Values estimated by a neural network for possibly hypothetical materials (not calculations)

compound	space group	system	functional	remark	result
interface of Y0.5Bi0.5InO3 with SrSnO3 (substrate: PbZr0.25Ti0.75O3(001))	-	-	an ML model of a dielectric-dependent hybrid with spin–orbit coupling	this method failed a lab check	ΔE_v (Y0.5Bi0.5InO3 relative to SrSnO3) 1.65 eV
melt-quenched amorphous Ge48S14Te38	-	-	ML-r2SCAN+rVV10	a learned potential made the glass	formation energy E_f 0.01 eV atom⁻¹
melt-quenched amorphous TiAlOxNy (Ti:Al = 74:26, O:N = 50:50)	-	-	ML-r2SCAN with HSE06's shift	a learned potential made the glass; this method failed a lab check	estimated optical band gap E_g from the Tauc plot 3.04 eV
sillenite Bi12GeO20	-	interstitial Ge (Ge_i), in the growth that favours it most	ML-r2SCAN with HSE06 band edges	further charges may be stable	midgap formation energy 1.91 eV
Y2Cr2C2P	C2/m	-	ML-r²SCAN	-	Drude plasma energy ħΩ_p 2.29 eV
WBr2·2H2O	C2/m	-	ML-r2SCAN+U+rVV10	-	electron band mass 3.0 m_e
BaAg2(CO3)2	Pnnm	-	ML-r2SCAN and r2SCAN+rVV10	-	optical dielectric constant 3.23
Hg0.5625Mg0.4375S/In0.4375Al0.5625As0.625P0.375 on InP(001)	-	-	ML-HSE06 with spin–orbit coupling	this method failed a lab check	ΔE_c (In0.4375Al0.5625As0.625P0.375 relative to Hg0.5625Mg0.4375S) 0.91 eV